Surrogate-model predictions

According to estimated HSE06 hybrid DFT, the S(O)–Re(Si) complex in alpha-quartz silicon dioxide (remark: shallow levels aren't counted) has a donor level (+/0) above Ev of 4.27 eV.
According to ML-predicted HSE06 hybrid DFT, the Zn(Zr)–Si(Zr) complex in monoclinic zirconium oxide (P21/c) (remark: shallow levels aren't counted) has a transition level (0/2-) above Ev of 1.36 eV.
According to ML-predicted HSE06 hybrid DFT, the Ta(Si)–Ga(Si) complex in β-silicon nitride (remark: shallow levels aren't counted) has a double acceptor level (-/2-) above Ev of 5.1 eV.
According to ML-estimated HSE06 hybrid DFT, Na on Ga's site next to P on N's site in wurtzite GaN (P63mc) (remark: shallow levels aren't counted) has a double acceptor level (-/2-) above Ev of 1.87 eV.